# Learned estimates of DFT results for materials that may not exist

crystal, symmetry, method, remark, top optical phonon [cm⁻¹]
CaSn3O4, P-62c, ML-r2SCAN, without LO-TO splitting, 613
antiperovskite Cr3PtN, -, ML-r²SCAN+U, without LO-TO splitting, 624
Sr3SRhO6, R-3c, ML-r2SCAN, without LO-TO splitting, 768
AgPd2(NbO4)2, Fddd, ML-r2SCAN, without LO-TO splitting, 783
Nb2O5, C2, ML-r²SCAN+rVV10, without LO-TO splitting, 888
BaZrV2O8, P-3m1, ML-r2SCAN, without LO-TO splitting, 985
Li2CdGeO4, Pmn21, ML-r2SCAN, without LO-TO splitting, 755
Ge2ON2, P3121, ML-r²SCANh, without LO-TO splitting, 985
SrSn(AsO4)2, C2/c, ML-r2SCAN, without LO-TO splitting, 932
CaFeGe2O6, P21/c, ML-PBEsol+U, without LO-TO splitting, 832
Y4Zr6In2Se4S3, Cmcm, ML-r²SCANh, without LO-TO splitting, 357
ordered K4Ta0.5Nb1.5O7, Cm, ML-r2SCAN, without LO-TO splitting, 880